ML estimates for materials that may not exist

According to ML-r2SCAN with HSE06 band edges, a vacant beryllium site in BeIn<sub>2</sub>S<sub>4</sub>Si in No. 13 (remark: further charges may be stable) has a trap level E<sub>t</sub> − E<sub>v</sub> (0/−) of 0.18 eV. At the ML-r2SCAN level, Mn2Rh6Sb in Fm-3m shows a plasma energy ħω_p of 3.83 eV. According to ML-r2SCAN, a-Si<sub>0.89</sub>Al<sub>0.07</sub>Sc<sub>0.04</sub>O<sub>1.67</sub>N<sub>0.19</sub> (remark: a learned potential made the glass) has a per-atom formation energy of -2.72 eV atom⁻¹. According to ML-PBEsol, Bi<sub>3</sub>In<sub>4</sub>Pb in No. 99 has a G of 10.6 GPa. At the ML-r2SCAN+D4 level, the (112) facet of Bi in No. 74 shows a vacuum work function of 4.10 eV. At the ML-r2SCAN+U and HSE06 level, Fe<sub>2</sub>Nd<sub>3</sub>O<sub>12</sub>ScY<sub>2</sub> in No. 10 shows an ε(0) of 25.1. According to ML-r2SCAN+rVV10, Ag2HgSnTe4 in C2, No. 5 has a mean κ<sub>lat</sub> at 300 K with no phonon–isotope scattering (r2SCAN phonon BTE) of 0.52 W/m·K. According to an ML model of the study of a defect (r2SCAN, against HSE06's band edges), substitutional nickel on the magnesium site in MgO<sub>6</sub>V<sub>2</sub> in No. 12 (remark: further charges may be stable) has a defect formation energy at mid-gap under the most favorable growth conditions of 0.28 eV. According to ML-r2SCAN, GaPt<sub>6</sub>V in No. 123 has a bulk modulus B of 248 GPa. At the ML-r2SCAN+rVV10 with HSE06 band edges level, Fm-3m NaCl(100) on I4/mmm Na2HgO2(001), fit 2 shows an E<sub>v</sub>(NaCl) - E<sub>v</sub>(Na<sub>2</sub>HgO<sub>2</sub>) of -2.24 eV. At the ML-r2SCAN+rVV10 level, O<sub>6</sub>SiTeTl<sub>2</sub> in No. 146 shows a G of 23.9 GPa. At the ML-r2SCAN with hybrid band edges level, a-Hf<sub>0.6</sub>Al<sub>0.4</sub>O<sub>1.8</sub> in contact with GaSb (remark: a learned potential made the glass; this method failed a lab check) shows an E<sub>c</sub>(Hf<sub>0.6</sub>Al<sub>0.4</sub>O<sub>1.8</sub>) - E<sub>c</sub>(GaSb) of 2.47 eV. At the ML-r2SCAN level, SmNi2Pb in Fm-3m, No. 225 (remark: 4f levels left out) shows an estimated E<sub>g</sub> of 0.00 eV. At the ML-r2SCAN level, Hf4GaSnN2 in P-6m2 shows a bulk modulus B of 164 GPa. At the ML-r2SCAN level, a-B<sub>57</sub>Ti<sub>43</sub> (remark: a learned potential made the glass; the modulus is about 15% above a fully relaxed glass's) shows a Young's modulus of 251 GPa. According to ML-DD-RSH-CAM, substitutional magnesium on the germanium site in Al<sub>3</sub>Ge<sub>2</sub>Sb<sub>3</sub> in No. 160 (remark: further charges may be stable) has a trap level E<sub>t</sub> − E<sub>v</sub> (0/−) of 0.12 eV. At the ML-r2SCAN+D3 level, a-Se<sub>57</sub>Ge<sub>25</sub>Sb<sub>18</sub> (remark: a learned potential made the glass) shows an estimated electronic band gap ignoring tail states of 1.52 eV. According to ML-HSE06, Ba<sub>7</sub>CaIr<sub>2</sub>O<sub>12</sub> in No. 12 has an estimated E<sub>g</sub> of 1.08 eV. According to ML-r2SCAN, HfLi<sub>2</sub>N<sub>3</sub>Sc in No. 10 (temp. 300 K) has a phonon thermal conductivity of the isotopically pure crystal of 10.7 W/m·K. According to ML-r2SCAN, quasi-harmonic to first order, BeGeRb<sub>2</sub>Se<sub>4</sub> in No. 82 has an average linear CTE at 300 K (r2SCAN) of 21.4 ×10⁻⁶ K⁻¹. According to ML-r2SCAN+rVV10 with HSE06 band edges, monolayer PdSe2 on Cd(0001) (remark: this method failed a lab check) has an n-type SBH of 0.60 eV. According to ML-r2SCAN, a BiMo/a-SiO<sub>2</sub> stack (remark: a learned potential made the glass) has an unrelaxed interfacial separation energy per unit area of 0.04 J/m^2. At the ML-r2SCAN+rVV10 with HSE06 band edges level, Os(0001)/SrO(110) shows an n-type SBH of 1.88 eV. According to ML-HSE06+D3, B22P3S4 in R-3m has an estimated E<sub>g</sub> of 3.41 eV.